# ML estimates

ML-r²SCAN+rVV10 run on melt-quenched amorphous Y0.57Al0.35Ca0.08O1.46 (remark: a learned potential made the glass) finished: Young's modulus E = 112 GPa
ML-r²SCAN+rVV10 run on ScCa2LiSb2N6 in C2/m finished: bulk modulus B = 150 GPa